Neural-network predictions for known or invented materials

ML-r2SCAN with HSE06 band edges gives a hydrogen interstitial (H_i) in Cu3P4S3Br3 (#62) (remark: further charges may be stable) an acceptor ionization energy (0/-1) of 1.39 eV.
ML-r2SCAN meta-GGA predicts that a-Ta0.48Si0.31Sc0.21O1.423N0.474 (remark: a learned potential made the glass) has a formation energy per atom of -2.54 eV atom⁻¹.
ML-r2SCAN meta-GGA gives Pd23Sr6Na (#225) an estimated VBM–CBM gap of 0.00 eV.
ML-DD-r2SCANH with spin-orbit coupling predicts that Zn3GaO7P (#33) has an estimated VBM–CBM gap of 6.23 eV.
ML-r2SCAN meta-GGA gives Bi4Mn3Fr3Sb3O22 (#4) (300 K) an isotopically pure lattice thermal conductivity of 1.85 W/m-K.
ML-r2SCAN meta-GGA gives GaSc3S6 (#146) a heat of formation of -1.75 eV atom⁻¹.
ML-r2SCAN+rVV10 gives AuRb6Ge (010) (#38) a work function φ of 2.01 eV.
ML-HSE06 + spin-orbit coupling predicts that the In0.5625Al0.4375As0.4375P0.5625/In0.3125Ga0.6875As0.9375P0.0625 heterojunction, pseudomorphic on In0.125Ga0.875As(110) (remark: this method failed a lab check) has a valence band offset Ev(In0.5625Al0.4375As0.4375P0.5625) − Ev(In0.3125Ga0.6875As0.9375P0.0625) of -0.45 eV.